The following values are all machine-learning estimates of the named functional's results, rather than calculations or measurements. Some random noise has been added.

The ML-estimated DFT (r2SCAN) prediction for the solute segregation energy (energy with the dopant at its preferred interface site less that with it in the semiconductor) of the Pd (fcc)/SiGe (100) heterointerface hosting interstitial F (remark: an idealized interface) is -0.5 eV.
For reference, the ML-estimated DFT (r2SCAN) interfacial work of separation for Pb (001)/TaSi2 (10-11) with N impurities at 2.7e14 cm⁻² between film and substrate (remark: not checked against measurements) is 1.0 J/m^2.
The predicted segregation energy (best interface site versus semiconductor bulk, negative values favour pile-up) for an interface between Mo3Si and Si (110) containing interstitial Cr (remark: an idealized interface), using ML-estimated DFT (r2SCAN), is -2.42 eV.
[ML-estimated DFT (r2SCAN)] The relaxed interfacial work of separation for the Ag (001)-on-Ti2N (101) interface carrying B at 0.40 monolayer coverage (remark: not checked against measurements) is 2.3 J/m^2.
In the ML-estimated hybrid DFT (HSE06) description of the (Fe$_{i}$ + Nb$_{Si}$) complex in silicon-I, the binding energy (neutral pair from neutral constituents, positive = bound) is 1.3 eV.
When a vacancy of Si next to W on Ge's site in zinc-blende SiGe (F-43m, an ordered alloy) is treated with ML-estimated hybrid DFT (HSE06), the E_bind (neutral pair from neutral constituents, positive if bound) is about 2.0 eV.
Note that the ML-estimated DFT (r2SCAN) segregation energy (minimum dopant energy over interface sites minus its energy within the semiconductor) for a substitutional S atom at the interface that Si (100) forms with amorphous Y0.8Al0.2O1.5 (remark: an idealized interface; a learned potential made the glass) is about -1.31 eV.
The table lists the ML-estimated hybrid DFT (HSE06) binding energy of the complex for neutral pair from neutral constituents (positive if bound) for a vacancy–tungsten defect pair (VO–WHf) in HfZrO4 (#7, ordered arrangement of the alloy atoms) as about 1.82 eV.
Based on ML-estimated hybrid DFT (HSE06), the interstitial binding energy (relative to the existing neutral cluster and a distant neutral interstitial, positive if bound) for Pt at an interstitial site bound to the vacancy-centred S4V cluster in diamond cubic elemental silicon is estimated at 1.1 eV.
We report the ML-estimated DFT (r2SCAN) bulk-to-interface transfer energy (dopant energy at the best interface site minus that in the semiconductor) for S occupying one Ge site at the interface of C49-TiSi2 on Ge (111) (remark: an idealized interface) as -3.9 eV.
Property: Eb for neutral pair from neutral constituents (> 0 is attractive); system: In on Si's site next to interstitial S in 4H-SiC (P63mc); ML-estimated hybrid DFT (HSE06) value: 1.51 eV.
When a defect pair of indium on a lattice site and titanium on a lattice site (In_Si–Ti_Si) in diamond cubic silicon is treated with ML-estimated hybrid DFT (HSE06), the binding energy of the complex (positive if bound) for neutral defects is about 0.27 eV.
